Estimated by a model fitted to DFT

According to ML-hybrid DFT (HSE06), La on Hf's site next to Sn on Hf's site in HfO2 in Pca21 has a binding energy for La(Hf)^{0} + Sn(Hf)^{0} ⇌ (La(Hf)-Sn(Hf))^{0} (energy cost of separating the pair) of 0.25 eV. According to ML-estimated hybrid DFT (HSE06), Ga on C's site next to O on C's site in C in Fd-3m has a binding energy for Ga(C)^{-} + O(C)^{0} ⇌ (Ga(C)-O(C))^{-} (energy cost of separating the pair) of 3.24 eV.